Estimated by a model fitted to DFT

* GeO2 (P3121), Br migration by the interstitial mechanism, α-quartz, charge +3: estimated r²SCAN migration barrier 1.2 eV
* c-indium oxide, zirconium at the indium position adjacent to the vanadium interstitial: ML-HSE (remark: shallow levels aren't counted) (2+/+) charge transition level below the CBM 0.01 eV
* monoclinic HZO (Pc), Ag(Zr)-La(Zr), long-range-ordered alloy: surrogate HSE (remark: shallow levels aren't counted) (0/-) charge transition level below the CBM 4.67 eV
* germanium-I, P(Ge)-Mn(i): surrogate HSE (remark: shallow levels aren't counted) (+/0) charge transition level above the VBM 0.61 eV